Approximate values: calculated results with some random noise added.

In the case of the boron–fluorine complex (B_Si–Fᵢ) in 4H-carborundum (remark: B_Si–F_i can rearrange into a lower defect), the metastable (0/-1) thermodynamic transition level below the conduction band edge from approximate HSE06 is 0.3 eV.
For reference, the approximate HSE06 metastable (+1/0) thermodynamic transition level below the conduction band edge for carbon at the oxygen position in monoclinic hafnium(IV) oxide is 2.9 eV.
Estimated metastable (+2/+1) thermodynamic transition level below the conduction band edge for the fluorine–germanium complex (F_O–Ge_Y) in cubic yttrium sesquioxide (Ia3̄) (approximate HSE06): 2.10 eV.
This section concerns the hafnium–oxygen complex (Hf_La–Oᵢ) in hexagonal lanthanum sesquioxide, whose metastable (+1/0) thermodynamic transition level below the conduction band edge in approximate HSE06 is about 3.33 eV.
As for the boron–vacancy complex (B_Si–V_N) in beta-trisilicon tetranitride (remark: B_Si–v_N(-4) can rearrange into a lower defect; the host may rearrange around B_Si–v_N(-4); B_Si–v_N(-4) may not be converged), the metastable (-3/-4) thermodynamic transition level below the conduction band edge with approximate HSE06 comes out at 0.30 eV.
Our approximate HSE06 estimate of the metastable (-1/-2) thermodynamic transition level below the conduction band edge for Si on Hf's site next to interstitial F in monoclinic HfO2 (P21/c) (remark: Si_Hf–F_i can rearrange into a lower defect) is about 0.37 eV.
Question: For the nitrogen–vacancy complex (N_O–V_Y) in cubic yttrium sesquioxide, what is the metastable (0/-1) thermodynamic transition level below the conduction band edge in approximate HSE06? Answer: about 2.63 eV.
The approximate HSE06 functional places the metastable (+1/0) thermodynamic transition level below the conduction band edge for Al on La's site next to Zr on La's site in hexagonal La2O3 (P-3m1) at about 0.8 eV.
Method: approximate HSE06; property: metastable (0/-1) thermodynamic transition level below the conduction band edge; structure: the hafnium–oxygen complex (Hf_Ga–Oᵢ) in beta-gallium sesquioxide; value: 2.44 eV.
As for the nitrogen–yttrium complex (N_O–Y_Zr) in zircon-type ZrSiO₄ (remark: the host may rearrange around N_O–Y_Zr(+1)), the metastable (+2/+1) thermodynamic transition level below the conduction band edge with approximate HSE06 comes out at 5.21 eV.
Here the metastable (+1/0) thermodynamic transition level below the conduction band edge for the arsenic–arsenic complex (As_Te–As_Te) in zinc-blende cadmium(II) telluride (F4̄3m) (remark: the host may rearrange around As_Te–As_Te(0); a lower state of As_Te–As_Te(+1) may be missing) is given by approximate HSE06 as about 0.7 eV.
The metastable (-1/-2) thermodynamic transition level below the conduction band edge for Mg on Hf's site next to Ti on Hf's site in HfO2 (Pca21), according to approximate HSE06, is about 4.86 eV.
The metastable (+2/+1) thermodynamic transition level below the conduction band edge that approximate HSE06 assigns to F on O's site next to interstitial N in monoclinic HfO2 (P21/c) (remark: F_O–N_i can rearrange into a lower defect) is 3.48 eV.
With approximate HSE06, the metastable (+4/+3) thermodynamic transition level below the conduction band edge for the aluminum–nitrogen complex (Al_Ti–N_O) in anatase (titanium(IV) oxide) is about 0.8 eV.
The approximate HSE06 functional places the metastable (+3/+2) thermodynamic transition level below the conduction band edge for the nitrogen–silicon complex (N_O–Si_Hf) in hafnon (hafnium(IV) silicate) at about 5.1 eV.
